Estimates, from a fitted model

Table. ML-estimated band gap [eV].
AlSb<sub>0.2</sub>P<sub>0.8</sub> 1.9
KRb(PS4)2 2.9
Tm<sub>2</sub>AlN<sub>3</sub> 3.1
AgSb<sub>0.6</sub>As<sub>0.4</sub>S<sub>2</sub> 1.9
Zn<sub>0.6</sub>Fe<sub>2.4</sub>O<sub>4</sub> 2.0
Ag3Ce2NaO5 2.4
Ge<sub>0.61</sub>Sn<sub>0.39</sub>O<sub>2</sub> 4.0
Co0.85Ru0.15Sb3 0.19
Li<sub>2</sub>GeTe<sub>3</sub> 0.78
NiSc<sub>2</sub>Se<sub>4</sub> 0.75
LiEuAsS<sub>4</sub> 1.7
SbI<sub>2</sub>Cl<sub>3</sub> (space group I4) 2.0
CuIn<sub>0.8</sub>Ga<sub>0.2</sub>S<sub>2</sub> 1.6
NaPCO 3.5
Sc<sub>2</sub>Ag<sub>4</sub>S<sub>5</sub> 1.7
Mg<sub>0.5</sub>Sr<sub>0.5</sub>MoO<sub>4</sub> 4.4
YbPrTe<sub>3</sub> (space group Pnma) 0.76
MgEr<sub>0.8</sub>Dy<sub>1.2</sub>Se<sub>4</sub> 2.4
CsSn<sub>1.84</sub>Ba<sub>0.16</sub>Br<sub>5</sub> 3.2
KMgBe2B2O6H 6.9
Rb<sub>1.54</sub>Cu<sub>2.3</sub>Ge<sub>5.7</sub>O<sub>16</sub> 2.9
LiBeBi<sub>4</sub>PO<sub>10</sub> 3.3
In<sub>0.1</sub>TePb<sub>0.9</sub> 0.35
Cd<sub>0.4</sub>Zn<sub>0.6</sub>O (space group Fm-3m) 3.1
KBaGdSe<sub>3</sub> 3.0
K<sub>2</sub>Mo<sub>0.9</sub>W<sub>2.1</sub>SeO<sub>13</sub> 3.2
Cu0.5Ba0.475Zr0.5Ti0.525S3 0.69
SrNb<sub>4</sub>Ni<sub>2</sub>O<sub>13</sub> 2.6
NaPrO2 4.6
Rb<sub>1.96</sub>Dy<sub>2</sub>Cu<sub>2.04</sub>S<sub>5</sub> 2.2
Cu2ZnPt0.8Ge0.2S4 1.5
Na3W0.98Mo0.02ClO4 4.9